Approximate values: calculated results with some random noise added.

What does approximate r2SCAN+rVV10 with HSE06 band edges give for the n-type barrier height of monolayer MoSSe (S side down) on Al(111) (remark: this method failed a lab check: a barrier's change between two contacts, against spectra)? 0.38 eV.
According to approximate r2SCAN meta-GGA, the unrelaxed Wad for Zn3Sb on an Al2O3 substrate (remark: a learned potential made the glass) equals about 1.09 J/m^2.
What does approximate HSE06 + SOC give for the E_seg (bulk → site) of the sulfur impurity occupying germanium site 3 in plane 3, surrounded by 3 Ge and 1 Si, at an amorphous Ti0.62(Si,Ge)0.38 contact on Si0.5Ge0.5 (sample 4)? -1.37 eV.
The CBM of AlPO4 relative to HfO2 obtained with approximate r2SCAN+rVV10 with HSE06 band edges for the AlPO4(10-10)/cubic HfO2(110) interface is about -0.06 eV.
In the approximate HSE06 hybrid DFT description of Cl on O's site next to interstitial F in monoclinic ZrO2 (P21/c), the metastable (2+/+) defect level below the bottom of the conduction band is about 3.17 eV.
In the case of a substitutional S impurity (Ge or Si site) at the Si0.5Ge0.5-on-Si(001) interface (1.69×10¹⁴ cm⁻²) (remark: the alloy is an ordered stand-in), the impurity energy on the Ge sublattice in the first atomic plane of Si0.5Ge0.5, referenced to the principal interfacial site from approximate r2SCAN meta-GGA is 0.02 eV.
For the C_O-Mg_Hf complex in monoclinic HfO2 (No. 14), the approximate r2SCAN meta-GGA E_rel (lowest found at r = 4.6 Å, q = -4, zero at the nearest pair) is -0.85 eV.
Within the approximate HSE06 hybrid DFT approximation, the binding energy Eb (neutral pair from neutral constituents, energy cost of separating the pair) for the Be_B-Vac_N complex in h-BN (No. 194) takes the value 5.19 eV.
Approximate HSE06 (Ansatz, on a learned potential's structure, coarse mesh) | a Σ11(113) grain boundary in Cu with a vacancy at the tight site in a 2-fold supercell | segregation energy normalized by the number of defects | about 0.0 eV
The value we adopt for the approximate HSE06 hybrid DFT energy of the highest-lying transition state in which the impurity atom moves of F migration by the vacancy mechanism in BeO (P63mc, wurtzite, on O's site, paired with a vacancy of O, charge +3) (remark: The guest and the vacancy have formal charges of one sign, so they may repel, and be kept together only by the definition) is 2.14 eV.
The approximate r2SCAN meta-GGA result for the binding energy Eb (As_Si⁺ + Ga_Si⁻ ⇌ (As_Si–Ga_Si)⁰, energy cost of separating the pair) of the As_Si-Ga_Si complex in Si is about 1.0 eV.
Approximate HSE06 + SOC CBM of Ge relative to Al0.875Ga0.125As for the Ga0.125Al0.875As–Ge heterointerface, coherently strained to (110)-oriented Ge (remark: this method failed a lab check: barrier for electrons): 0.3 eV.
The approximate dielectric-dependent hybrid + SOC prediction for the CBM of CaSnO3 relative to BaTiO3 of the BaTiO3–CaSnO3 heterointerface, coherently strained to (001)-oriented CaSnO3 (remark: this method failed a lab check: barrier for electrons) is about 0.99 eV.
For the energy at an interstitial site in the interface with respect to the main interfacial site for the GaP/Si(001) heterojunction with Cu incorporated interstitially at the interface (1.69×10¹⁴ cm⁻²), the approximate HSE06 hybrid DFT value is about -0.07 eV.
Approximate HSE06 hybrid DFT | the Al_Si defect in hafnon (HfSiO4) | (+/0) defect level above the top of the valence band | 0.09 eV
